{"compound": "AlGa4Te7", "space_group": "Pmn21, No. 31", "method": "ML-r²SCAN+rVV10 shifted to the HSE06 gap", "long-wavelength refractive index": 3.0}
{"compound": "Ag3Bi3ZrSe8", "space_group": "R-3m, No. 166", "method": "ML-r²SCAN+rVV10 shifted to the HSE06 gap", "long-wavelength refractive index": 4.0}
{"compound": "K2BaAuBO3", "space_group": "P63/mmc, No. 194", "method": "ML-r²SCAN shifted to the HSE06 gap", "long-wavelength refractive index": 1.9}
{"compound": "Sn9H7ClN2O2", "space_group": "P-1, No. 2", "method": "ML-r²SCAN+rVV10 shifted to the HSE06 gap", "long-wavelength refractive index": 2.6}
{"compound": "Cs4Pd2BiAs", "space_group": "Pca21, No. 29", "method": "ML-r²SCAN+rVV10 shifted to the HSE06 gap", "long-wavelength refractive index": 2.9}
{"compound": "CsLiZnSe2", "space_group": "I-4m2, No. 119", "method": "ML-r²SCAN shifted to the HSE06 gap+SOC", "long-wavelength refractive index": 2.2}
{"compound": "Na3GdBr6", "space_group": "R3, No. 146", "method": "ML-r²SCAN+rVV10 shifted to the HSE06 gap", "long-wavelength refractive index": 1.7}
{"compound": "LiAlN", "space_group": "P-3m1, No. 164", "method": "ML-r²SCAN shifted to the HSE06 gap", "long-wavelength refractive index": 2.4}